Values estimated by a neural network for known or invented materials:

Q: What does ML-r2SCAN meta-GGA give for the (01-18) surface of CaMgO2 (R-3m)?
A: The valence band maximum below the vacuum level is 4.44 eV.

Q: What does ML-r2SCAN+rVV10 with HSE06 band edges give for Ru(0001) on CaMoO4(112) (scheelite structure)?
A: The electron injection barrier is 0.81 eV.

Task: estimate the ML-r2SCAN+rVV10 with HSE06 band edges result for the scandium trialuminide (111)/yttrium orthovanadate (110) interface.
Answer: electron injection barrier 0.28 eV

Q: What does ML-r2SCAN meta-GGA give for CeVO4F (#12)?
A: The CBM effective mass is 39 mₑ.

Task: estimate the ML-r2SCAN+rVV10 result for Tl2SnSb2S6 (#147).
Answer: hole effective mass mp* 1.21 mₑ

Task: estimate the ML-HSE06 hybrid DFT result for C10H6Zn2O10 (#15).
Answer: estimated band gap 4.64 eV

Task: estimate the ML-RPBE result for the (100) face of AuCu3-type PrSn3.
Answer: adsorption energy of atomic sulfur at the GGA-RPBE level -1.06 eV

Task: estimate the ML-HSE06 with spin–orbit coupling result for In0.5625Ga0.4375As/InP on Zn0.25Cd0.75Se(001) (remark: this method failed a lab check).
Answer: conduction band offset Ec(second layer) − Ec(first layer) 0.35 eV

Task: estimate the ML-r2SCAN meta-GGA result for amorphous Si51Al29Y12Ni8 oxynitride with 20% N (remark: a learned potential made the glass).
Answer: E_form -2.62 eV atom⁻¹

Q: What does ML-r2SCAN+rVV10 give for SrMgSbI (#166)?
A: The estimated band gap is 1.86 eV.

Q: What does ML-r2SCAN meta-GGA give for an amorphous SiO2–HfO2 dielectric stack incorporating a layer of Be–Sn–O with cation fractions of 50% Be and 50% Sn (remark: a learned potential made the glass; this method failed a lab check; the HfO2 is largely crystalline)?
A: The threshold voltage shift ΔVth is 0.024 V.

Q: What does ML-r2SCAN with HSE06 band edges give for a Mg-on-Si antisite defect (Mg_Si) in ordered MgSi0.5Ge0.5P2 (#5) (defect formation energy minimized over growth conditions) (remark: further charges may be stable)?
A: The defect formation enthalpy with the Fermi energy at midgap is 1.97 eV.

Task: estimate the ML-r2SCAN+rVV10 with HSE06 band edges result for the monoclinic tantalum pentoxide (100)/orthorhombic zinc monoantimonide (100) interface.
Answer: valence band offset Ev(film) − Ev(substrate) -4.02 eV

Task: estimate the ML-r2SCAN meta-GGA result for RhH2 (I4/mmm).
Answer: plasma frequency ωp 6.16 eV

Q: What does ML-r2SCAN+rVV10 give for a neutral Ga vacancy (V_Ga) in ordered GaSb0.25As0.75 (#215) (Ga-rich growth conditions)?
A: The E_f is 2.87 eV.

Q: What does ML-r2SCAN+rVV10 with HSE06 band edges give for the Td-WTe2/bismuth oxyiodide monolayer contact (remark: this method failed a lab check)?
A: The electron injection barrier is -0.10 eV.

Q: What does ML-r2SCAN+rVV10 give for C12H14Tc2S6P2Zn (P-1)?
A: The CBM effective mass is 10.3 mₑ.

Task: estimate the ML-r2SCAN+rVV10 result for non-crystalline C:H (80 at.% C and 20 at.% H, density 2.910 g/cm³) (remark: a learned potential made the glass).
Answer: E_form 0.47 eV atom⁻¹

Q: What does ML-r2SCAN+rVV10, quasi-harmonic to first order give for HfTi3C4 (Pm-3m)?
A: The αV/3 at 300 K (r2SCAN) is 6.3 ppm/K.

Task: estimate the ML-r2SCAN and r2SCAN+rVV10 result for ordered Cs0.5Rb1.5Te (#63).
Answer: static dielectric constant κ 6.7

Task: estimate the ML-r2SCAN meta-GGA result for Ca2Mg3Pt (Cmm2).
Answer: plasma frequency ωp 4.11 eV

Q: What does ML-r2SCAN+rVV10 give for Ba2SiP2 (#14)?
A: The estimated band gap is 0.56 eV.

Task: estimate the ML-r2SCAN+rVV10 result for LiAl4In6Te2As9 (#147).
Answer: CBM effective mass 0.109 mₑ

Q: What does ML-r2SCAN meta-GGA give for Ta3NiB5 (Cmcm)?
A: The room-temperature resistivity is 21.6 μΩ-cm.